compound & symmetry & case & functional & remark & result \\
\hline
Ce3Ga & Pnma & (2 1 0) surface plane & ML-r2SCAN & - & electron work function 3.1 eV \\
KMn3O6 & Cmce & - & ML-r2SCAN+U and HSE06 & - & total (electronic + ionic) dielectric constant 10 \\
MnIn2GaO6 & P-6m2 & - & ML-r2SCAN+U & without LO-TO splitting & maximum zone-center phonon frequency (no LO-TO splitting) 688 cm-1 \\
interface between V3Ge and ZnTe(110) & - & - & ML-r2SCAN with HSE06 band edges & this method failed a lab check & electron barrier height 1.0 eV \\
ZrZnMn & P63/mmc & - & ML-r2SCAN & - & formation energy from the elements -0.2 eV atom⁻¹ \\
In0.5Al0.1875Ga0.3125As/In0.375Al0.5Ga0.125As on In0.25Ga0.75As(001) & - & - & ML-HSE06 + SOC & this method failed a lab check & conduction band lineup (In0.375Al0.5Ga0.125As measured from In0.5Al0.1875Ga0.3125As) 0.3 eV \\
PbTiO3 & I4/m & at 300 K & ML-r2SCAN & - & monoisotopic lattice thermal conductivity 1.7 W/m·K \\
Au3TaS4 & P-43m & - & ML-r2SCAN & - & B_0 36 GPa \\
InP0.125As0.875/In0.8125Al0.1875As0.3125P0.6875 heterojunction, (110) orientation, at the in-plane lattice constant of GaP & - & - & ML-HSE06 + SOC & this method failed a lab check & valence band lineup (InAs0.875P0.125 measured from In0.8125Al0.1875As0.3125P0.6875) 0.5 eV \\
Cd2ZnS3 & Imm2 & Cu on Zn's site & an ML model of the study of a defect (r2SCAN, against HSE06's band edges) & further charges may be stable & mid-gap defect formation energy in the most favourable chemical-potential limit 0.4 eV \\
NaAlGe2O6 & C2/c & - & ML-r2SCAN & - & estimated VBM–CBM gap 4.2 eV \\
Sr2Rh3Ga & R-3m & - & ML-r2SCAN & - & shear modulus 40 GPa \\
HfB2NbN & P4/mmm & - & ML-r2SCAN & - & formation energy from the elements -1.1 eV atom⁻¹ \\
C8H14O12Sr2 & P21/c & - & ML-r2SCAN+rVV10 & - & B_0 37 GPa \\
TaMn4S4 & I4/m & (3 1 0) surface plane & ML-PBEsol & - & E_surf 0.9 J/m² \\
interface between K and β-Ga2O3(-201) & - & - & ML-r2SCAN with HSE06 band edges & this method failed a lab check & electron barrier height -0.1 eV \\
KNb3O8 & P21/c & (1 0 0) surface plane, from the bulk band edges & ML-r2SCAN+U & - & ionization potential 5.7 eV \\
Au3ZnTe4 & I-42m & - & ML-r2SCAN+rVV10 & - & B_0 62 GPa \\
Gd4VO4Se3 & P2/m & Hf-on-vanadium substitution (Hf_{V}) & ML-HSE06 & further charges may be stable & (0/1−) charge transition level above the VBM 2.6 eV \\
Hf4CP2N & P-3m1 & - & ML-LDA & - & shear modulus 135 GPa \\
HfGeTe & P4/nmm & (0 0 1) surface plane & ML-r2SCAN & - & electron work function 4.8 eV \\
film of CuZn(110) on CaO(110) (rock salt structure) & - & - & ML-r2SCAN+rVV10 with HSE06 band edges & - & electron barrier height 2.1 eV \\
NdGaCuSbTe3 & I4/mmm & (1 1 2) surface plane & ML-r2SCAN+rVV10 & - & electron work function 4.4 eV \\
ErSc4SbAs4 & I4/m & - & ML-r2SCAN & - & shear modulus 54 GPa \\